Estimates, from a fitted model

Columns: ML-estimated average atomic volume [Å³]; ML-estimated formation enthalpy [eV per atom]
Bi3F9Ir4O10Ra2, 14.63, -1.89
P2Rh3U, 15.14, -0.97
Ga5SnU (P4/mmm), 20.1, -0.28
H6O9P2U, 11.00, -1.98
KNpH2SO7, 13.26, -2.03
Na2O20P4U3, 14.33, -2.85
NpS4Y, 21.1, -1.88
SiUY, 23.7, -0.56
UAg2As2H2CO8, 13.46, -1.48
Ba2Se5ThTl2 (C2/m), 32.6, -1.64
HfIr3Np4, 21.2, -0.63
As2H6S10Th, 20.2, -0.45
US0.2O1.8, 14.08, -3.54
Ag2Pt3S6U, 19.77, -0.65
ThGaRh, 20.3, -0.90
Pd2Th, 20.3, -0.93
BaLiUAsO7, 15.02, -2.71
NpP2H2CS8, 21.6, -0.56
NaC3O6UH8Se, 10.80, -1.19
Th2SbP2, 26.1, -1.42
Na4UB8S6O8.5Se1.5, 17.56, -1.92
CdH2N5U, 12.97, -0.30
Ni2Pa3H17C4N2O9, 9.50, -1.19
As3CsO12Th2 (C2/c), 16.10, -2.54